Output of a DFT surrogate for known or invented materials (not calculations).

Calculations on double perovskite NaSm₂IrO₆ with ML-DFT (r2SCAN) yield a bulk modulus under hydrostatic loading of 126 GPa. With ML-r2SCAN+rVV10, we obtain for P63/mmc Tb(10-10) on P-6m2 WC(10-10), fit 2 a contact potential difference Φ(Tb) − Φ(WC) of -2.1 eV.